Machine-learning estimates, not calculations

compound	theory	remark	work of separation [J/m²]
tetragonal TiGa₃(112)/corundum-type Cr₂O₃(011̄2)	ML-predicted r2SCAN+rVV10	this method failed a lab check: work of separation	2.1
orthorhombic Cu₂SnTe₃(010)/cubic ScAl₃(100)	ML-predicted r2SCAN+rVV10	-	1.3
Pm-3m YbPd(110) on Pm-3n Mo3Si(100)	ML-predicted r2SCAN+rVV10	-	3.1
orthorhombic perovskite KNbO₃(010)/monoclinic LaTaO₄(100)	ML-predicted r2SCAN+rVV10	-	1.2
I4/mcm Ir3Si(001) on Cmcm Ta3N5(110)	ML-predicted r2SCAN+rVV10	this method failed a lab check: work of separation	2.6
Ir(001) on ZrO2(110) (polar orthorhombic hafnia structure)	ML-predicted r2SCAN+rVV10	this method failed a lab check: a work of adhesion's change between two substrates	1.8
rhombohedral MgTiO₃(0001)/tetragonal BaSe₃(100)	ML-predicted r2SCAN+rVV10	-	0.4
tetragonal YSi₂(001)/tetragonal MnPd(001)	ML-predicted r2SCAN+rVV10	-	4.2
B-terminated Mo₂B(001) covered by Au(001)	ML-predicted r2SCAN+rVV10	this method has passed no lab check, and failed one on pairs that react	2.9
tetragonal Hf₂Si(101)/orthorhombic BaPd(111)	ML-predicted r2SCAN+rVV10	-	2.3
C49-type TiSi₂(111) covered by Ga(010)	ML-predicted r2SCAN+rVV10	this method has passed no lab check, and failed one on pairs that react	1.8
Pnma TiSi(001) on Fd-3m LiGa(111)	ML-predicted r2SCAN+rVV10	-	1.5
orthorhombic BaAg₂(011)/body-centered cubic Na(111)	ML-predicted r2SCAN+rVV10	-	0.6
hexagonal Hf(101̄1)/Nowotny–Juza LiZnP(110)	ML-predicted r2SCAN+rVV10	this method failed a lab check: work of separation	2.3
hexagonal La(0001)/orthorhombic BaPd(010)	ML-predicted r2SCAN+rVV10	-	1.1
tetragonal Mo₃B₂(100)/cubic BaSnO₃(110)	ML-predicted r2SCAN+rVV10	this method failed a lab check: work of separation	3.3
Mo(110) on Ta-ended TaB2(0001) (aluminium diboride structure)	ML-predicted r2SCAN+rVV10	this method has passed no lab check, and failed one on pairs that react	5.6
monoclinic ScNbO₄(010)/orthorhombic AlInN₂(110) [wurtzite (10-10)]	ML-predicted r2SCAN+rVV10	-	1.2
Fm-3m Cu(110) on Fm-3m Rb2TeCl6(110)	ML-predicted r2SCAN+rVV10	this method failed a lab check: work of separation	0.4
B1 TbTe(100)/half-Heusler TmNiSb(100)	ML-predicted r2SCAN+rVV10	this method failed a lab check: work of separation	1.7
I-4 Ni3P(100) on Fm-3m ErSb(100)	ML-predicted r2SCAN+rVV10	-	2.4
cubic LaNi₂(110)/tetragonal Mo₅Ge₃(110)	ML-predicted r2SCAN+rVV10	-	3.3
cubic Mo₃Ga(100)/cubic Ir(100)	ML-predicted r2SCAN+rVV10	-	5.4
CrSi2-type NbGe₂(101̄1)/hexagonal LaSeF(0001)	ML-predicted r2SCAN+rVV10	this method failed a lab check: work of separation	0.8
P-6m2 MoC(10-10) on Fm-3m SrF2(111)	ML-predicted r2SCAN+rVV10	this method failed a lab check: work of separation	0.4
Re(0001) on V2O5(001) (shcherbinaite structure)	ML-predicted r2SCAN+rVV10	this method failed a lab check: a work of adhesion's change between two substrates	1.5
hexagonal AlB₂(101̄1)/D03 LaMg₃(110)	ML-predicted r2SCAN+rVV10	-	2.3
Pmc21 AlGaN2(010) [wurtzite (10-10)] on Pnma BaI2(001)	ML-predicted r2SCAN+rVV10	-	0.7
B2 YbIn(111)/zinc-blende BN(111)B	ML-predicted r2SCAN+rVV10	this method failed a lab check: work of separation	2.4
rhombohedral AgInO₂(011̄2)/rhombohedral Y₆WO₁₂(011̄2)	ML-predicted r2SCAN+rVV10	-	1.1
Fm-3m NbN(100) on R-3 Mo3Te4(10-11)	ML-predicted r2SCAN+rVV10	-	1.3
orthorhombic Hf₃AlN(021)/TiAl3-type NbGa₃(112)	ML-predicted r2SCAN+rVV10	-	3.4